monoclinic CrO$_{15}$P$_{5}$ [P2/m] | ML-r2SCAN+U | CBM effective mass: 15 m_0
amorphous Si67La28Al5 oxynitride with 7% N | ML-r2SCAN meta-GGA (remark: a learned potential made the glass) | static relative permittivity: 10